Approximate values from a learned model for real and hypothetical materials (not first-principles results).

We ran ML-r2SCAN with HSE06's shift on melt-quenched amorphous In63Ge11Te26 (at.%) (remark: a learned potential made the glass; this method failed a lab check) and found that its estimated Tauc gap is 0.28 eV. We ran ML-DFT (r2SCAN) on ErIrAl(1 0 1) (Pnma, No. 62) and found that its E_vac − EF is 3.26 eV. When MoH19C26N3O2 (C2/m, No. 12) is calculated with ML-hybrid DFT (HSE06), the estimated band gap is 2.09 eV. We ran ML-DFT (r2SCAN) on CdAl2SiN4 (C2/c) and found that its enthalpy of formation is -1.11 eV atom⁻¹. When NbS on Si(111) is calculated with ML-DFT (r2SCAN), the interfacial energy is 0.41 J m⁻². We ran ML-DFT (r2SCAN) on K2CF6 (I4/m) and found that its K0 is 21.7 GPa. We ran ML-DFT (r2SCAN) on TaMoC2 (P4/mmm, No. 123) and found that its K0 is 339 GPa. We ran ML-DFT (r2SCAN) on TaW/amorphous ZrO2, with 7 O/nm² at the interface (remark: a learned potential made the glass) and found that its unrelaxed work of adhesion is 3.12 J m⁻². We ran ML-DFT (r2SCAN) on a neutral Pt vacancy in ScPtZr (P-62m) (Pt-rich) and found that its formation energy E_f is 3.75 eV. We ran ML-hybrid DFT (HSE06) on MnH6N8O5 (P2_1/m, No. 11) and found that its estimated band gap is 3.70 eV. When alunite (KAl3(SO4)2(OH)6) is calculated with ML-r2SCAN+U, the hole effective mass mh* is 4.0 m_e. We ran ML-r2SCAN+rVV10 with HSE06 band edges on monolayer Bi2Se3 on Ag(111) (remark: this method failed a lab check) and found that its electron injection barrier is -0.89 eV.